ML-r2SCAN+rVV10 gives SrTiO3 (100) covered by rhombohedral Al2O3 (0001) an interface dipole potential of 0.1 eV. ML-r2SCAN+rVV10 gives KN3 (100) covered by NiGe (101) an interface dipole potential of 1.6 eV. ML-r2SCAN+rVV10 gives Pbcn CaNb2O6(010) on Pbca HfO2(010) an interface dipole potential of -0.2 eV. ML-r2SCAN+rVV10 predicts that WSe2 (0001) covered by LaPb3 (110) has an interface dipole potential of -0.8 eV. ML-r2SCAN+rVV10 gives BaS (100) covered by RuAs2 (101) an interface dipole potential of 2.0 eV. ML-r2SCAN+rVV10 gives cubic CdS (110) covered by SrSi6N8 (100) an interface dipole potential of 0.4 eV. ML-r2SCAN+rVV10 gives P4/nmm ZrS(001) on P63/mmc MoS2(0001) an interface dipole potential of -1.1 eV. ML-r2SCAN+rVV10 gives P63/mmc MoSe2(0001) on Fm-3m Rb2O(111), fit 3 an interface dipole potential of 2.7 eV. ML-r2SCAN+rVV10 gives R-3m NaScO2(10-11) on P42/mnm SnO2(100) an interface dipole potential of -2.6 eV. ML-r2SCAN+rVV10 gives Fm-3m MgO(100) on P-3m1 Pr2O2Se(01-11) an interface dipole potential of -0.4 eV. ML-r2SCAN+rVV10 predicts that KO (111) covered by ε-GaSe (0001) has an interface dipole potential of 1.7 eV. ML-r2SCAN+rVV10 predicts that As2Se3 (010) covered by KCl (100) has an interface dipole potential of -0.3 eV.